Formula & Space group & Case & Theory & Remark & Result \\
\hline
Na2MgSi & P-43m, cubic & native Na interstitial (Na(i)) & ML-DD-RSH-CAM & further charges may be stable & (1+/0) thermodynamic transition level above the valence band edge 0.5 eV \\
Pm12Pd3Pt & P-31m, trigonal & - & ML-r2SCAN meta-GGA & - & plasma frequency 2.1 eV \\
PrFe2B2C & I4/mmm & - & ML-r2SCAN meta-GGA & - & K_0 153 GPa \\
Ta (110)/Ti-terminated PbTiO3 (100) stack & - & - & ML-r2SCAN+rVV10 with HSE06 band edges & - & Schottky barrier height for electrons 0.3 eV \\
a-Ta0.56N0.3B0.14 & - & - & ML-r2SCAN meta-GGA & a learned potential made the glass; the modulus is about 15% above a fully relaxed glass's & Young's modulus E 248 GPa \\
interface of InAsSb (Sb content 12.5%) with InAlSb (In content 12.5%) grown on GaSb(001) & - & - & ML-HSE06+SOC & this method failed a lab check & conduction band offset ΔE_c (positive if lower in InAs0.875Sb0.125) 1.4 eV \\
V3PtCu2Al3 & P-62m, hexagonal & - & ML-r2SCAN meta-GGA & - & resistivity ρ at 300 K 87 μΩ cm \\
Cs2YReN4 & P21/m, monoclinic & - & ML-r2SCAN meta-GGA & without LO-TO splitting & highest phonon wavenumber at q = 0 (without LO–TO splitting) 976 1/cm \\